Machine-learning estimates, not calculations

Compound, Method, Remark, W_sep [J m-2]
Be(0001) on N-ended Ta2N(11−21) (ε-Fe2N structure), estimated r²SCAN+rVV10, "this method has passed no lab check, and failed one on pairs that react", 2.68
cubic sodium bromide (110) with a tetragonal V3B2 (201) overlayer, estimated r²SCAN+rVV10, this method failed a lab check: work of separation, 0.9
Ama2 Sr2SnS4(100) on Pnma Sr3SiO(100), estimated r²SCAN+rVV10, -, 1.52
P63/mmc Ta3AlC2(0001) on Pm-3m FeRh(100), estimated r²SCAN+rVV10, -, 4.69